- BaNbHf2 (space group P4/mmm): ML-DFT-r2SCAN compression modulus 46.5 GPa
- (221) S5Pt3 surface (space group Cmmm): ML-DFT-r2SCAN workfunction 5.59 eV
- Pd (001)/CoSi (001) (FeSi structure) interface: ML-r2SCAN+rVV10 (remark: this method failed a lab check) W_sep 4.10 J/m2
- InAsP (93.75% P)/MgSSe (75% Se) on GaAs(001): ML-HSE06 with spin–orbit coupling (remark: this method failed a lab check) Ec(MgS0.25Se0.75) - Ec(InAs0.0625P0.9375) 0.68 eV